Estimates for ideal, clean interfaces

BaBr2 (001) (Pnma) covered by Mo (110) (Im-3m) by ML-r2SCAN+rVV10 (remark: this method failed a lab check: work of separation) -> ideal work of separation (W_sep) 0.77 J/m^2
Ir (001)–SnO (001) interface by ML-r2SCAN+rVV10 (remark: this method failed a lab check: a work of adhesion's change between two substrates) -> separation work 2.39 J/m^2
HgIn (11-20) (R-3m) covered by Al (111) (Fm-3m) by ML-r2SCAN+rVV10 -> ideal work of separation (W_sep) 1.17 J/m^2
P-3m1 Ag2F(10-10) on I4/mmm In(101) by ML-r2SCAN+rVV10 -> ideal work of separation (W_sep) 1.49 J/m^2
RbLuS2 (10-14) (R-3m) covered by Cu (110) (Fm-3m) by ML-r2SCAN+rVV10 (remark: this method failed a lab check: work of separation) -> ideal work of separation (W_sep) 0.91 J/m^2
NdPt2 (110) (Fd-3m) covered by Hf5Te4 (110) (I4/m) by ML-r2SCAN+rVV10 -> ideal work of separation (W_sep) 1.98 J/m^2
C2 Ni5Ge3(100) on Fm-3m AgBr(100) by ML-r2SCAN+rVV10 (remark: this method failed a lab check: work of separation) -> ideal work of separation (W_sep) 1.33 J/m^2
Pd3Te2 (010) (Cmcm) covered by Mn3Ga (001) (I4/mmm) by ML-r2SCAN+rVV10 -> ideal work of separation (W_sep) 3.13 J/m^2
MoS2 (0001) (P63/mmc) covered by Ta (100) (Im-3m) by ML-r2SCAN+rVV10 (remark: this method failed a lab check: work of separation) -> ideal work of separation (W_sep) 2.23 J/m^2
RbCl (110) (Fm-3m) covered by V3Si (110) (Pm-3n) by ML-r2SCAN+rVV10 (remark: this method failed a lab check: work of separation) -> ideal work of separation (W_sep) 0.82 J/m^2
K2PtCl6 (111) (Fm-3m) covered by KHoS2 (0001) (R-3m) by ML-r2SCAN+rVV10 -> ideal work of separation (W_sep) 0.43 J/m^2
W (110) (Im-3m) covered by LaRh (001) (Cmcm) by ML-r2SCAN+rVV10 -> ideal work of separation (W_sep) 3.22 J/m^2
LiAlSi (110) (F-43m) covered by Ta (100) (Im-3m) by ML-r2SCAN+rVV10 (remark: this method failed a lab check: work of separation) -> ideal work of separation (W_sep) 3.22 J/m^2
Ca3SiO (001) (Pnma) covered by Ti3B4 (001) (Immm) by ML-r2SCAN+rVV10 (remark: this method failed a lab check: work of separation) -> ideal work of separation (W_sep) 0.93 J/m^2
P63/mmc Ti(10-10) on P63/mmc BN(0001) by ML-r2SCAN+rVV10 (remark: this method failed a lab check: work of separation) -> ideal work of separation (W_sep) 0.83 J/m^2
Rb2S (111) (Fm-3m) covered by TiS2 (0001) (P-3m1) by ML-r2SCAN+rVV10 -> ideal work of separation (W_sep) 0.35 J/m^2
Os (0001)–corundum-structured In2O3 (11−20) interface by ML-r2SCAN+rVV10 (remark: this method failed a lab check: a work of adhesion's change between two substrates) -> separation work 1.96 J/m^2
YCuS2 (100) (Pnma) covered by ThRh3 (100) (Pm-3m) by ML-r2SCAN+rVV10 (remark: this method failed a lab check: work of separation) -> ideal work of separation (W_sep) 2.63 J/m^2
P42/mnm MoO2(101) on P-62m CaP(10-10) by ML-r2SCAN+rVV10 (remark: this method failed a lab check: work of separation) -> ideal work of separation (W_sep) 2.08 J/m^2
Fe (110)–Si-terminated Ti3SiC2 (0001) interface by ML-r2SCAN+rVV10 (remark: this method has passed no lab check, and failed one on pairs that react) -> separation work 4.47 J/m^2
Zr3Te (101) (I-4) covered by Ta2C (01-11) (P-3m1) by ML-r2SCAN+rVV10 -> ideal work of separation (W_sep) 3.17 J/m^2
NdGaO3 (110) (Pnma) covered by Ta2N (10-10) (P-31m) by ML-r2SCAN+rVV10 (remark: this method failed a lab check: work of separation) -> ideal work of separation (W_sep) 2.54 J/m^2
VB2 (10-12) (P6/mmm) covered by ScRh3 (100) (Pm-3m) by ML-r2SCAN+rVV10 -> ideal work of separation (W_sep) 5.19 J/m^2
As2O5 (100) (P212121) covered by GaSb (100) (F-43m) by ML-r2SCAN+rVV10 -> ideal work of separation (W_sep) 2.22 J/m^2